Values estimated by a neural network for possibly hypothetical materials:

Compound  Functional  Remark  Formation energy [eV/atom]
amorphous Si0.85Al0.15O0.96N0.64  ML-r2SCAN meta-GGA  a learned potential made the glass  -2.09
amorphous Si0.64Y0.31Sr0.05O1.56N0.15  ML-r2SCAN meta-GGA  a learned potential made the glass  -3.03
amorphous Y0.42Si0.37Sc0.21O1.16N0.35  ML-r2SCAN meta-GGA  a learned potential made the glass  -2.99
amorphous As45Sb20Se35 (at.%)  ML-r2SCAN+D3  a learned potential made the glass  0.01
amorphous Al2O3–Ta2O5–Sc2O3 (38 mol% Al2O3, 31 mol% Ta2O5, 31 mol% Sc2O3)  ML-r2SCAN meta-GGA  a learned potential made the glass  -3.21
amorphous Al0.61Si0.27La0.12O0.9N0.49  ML-r2SCAN meta-GGA  a learned potential made the glass  -2.45
amorphous TiO2–SiO2 (54 mol% TiO2, 46 mol% SiO2)  ML-r2SCAN meta-GGA  a learned potential made the glass  -2.94
amorphous Si72Y28 oxynitride with 27% N  ML-r2SCAN meta-GGA  a learned potential made the glass  -2.60
amorphous La59S41 oxynitride with 40% N  ML-r2SCAN meta-GGA  a learned potential made the glass  -2.39
amorphous Ga53Ge31As8S8 (at.%)  ML-r2SCAN+D3  a learned potential made the glass  -0.29
amorphous Ge17Sb14Se69 (at.%)  ML-r2SCAN+D3  a learned potential made the glass  -0.15
amorphous Ge13As13S74 (at.%)  ML-r2SCAN+D3  a learned potential made the glass  -0.10
amorphous Ge24As37Te33Se6 (at.%)  ML-r2SCAN+D3  a learned potential made the glass  0.08
amorphous Si64Sb12S24 (at.%)  ML-r2SCAN+D3  a learned potential made the glass  -0.24
amorphous Ge33Si5As62 (at.%)  ML-r2SCAN+D3  a learned potential made the glass  -0.07
amorphous Si0.89Ti0.11O1.5N0.33  ML-r2SCAN meta-GGA  a learned potential made the glass  -2.53
amorphous Si6As9Te21S64 (at.%)  ML-r2SCAN+D3  a learned potential made the glass  -0.06
amorphous Ge6As6Te49S39  ML-r2SCAN+D3  a learned potential made the glass  0.02
amorphous SiO2–Y2O3–Sc2O3 (82.4 mol% SiO2, 8.8 mol% Y2O3, 8.8 mol% Sc2O3)  ML-r2SCAN meta-GGA  a learned potential made the glass  -3.14
amorphous Ga14Sb10Te76 (at.%)  ML-r2SCAN+D3  a learned potential made the glass  -0.06
amorphous Si0.65Y0.3Ti0.05O1.71N0.09  ML-r2SCAN meta-GGA  a learned potential made the glass  -3.08
amorphous Sb60Sr40 oxide  ML-r2SCAN meta-GGA  a learned potential made the glass  -2.30
amorphous Si59Al31Sc10 oxynitride with 40% N  ML-r2SCAN meta-GGA  a learned potential made the glass  -2.24
amorphous Ge18As11Se71 (at.%)  ML-r2SCAN+D3  a learned potential made the glass  -0.10